At the ML-r²SCAN+rVV10 level, SiC2N4(111) on a LaRu2(110) substrate (remark: this method failed a lab check) shows an interfacial work of separation of 2.09 J/m^2.
At the ML-r²SCAN+rVV10 level, SrSi6N8(100) on a NaBr(100) substrate (remark: this method failed a lab check) shows an interfacial work of separation of 0.59 J/m^2.
According to ML-r²SCAN+rVV10, I-42d SiO2(001) on P-3m1 ZnCl2(0001) (remark: this method failed a lab check) has an interfacial work of separation of 0.46 J/m^2.
According to ML-r²SCAN+rVV10, K(110) on a SnO2(101) substrate (remark: this method failed a lab check) has an interfacial work of separation of 1.54 J/m^2.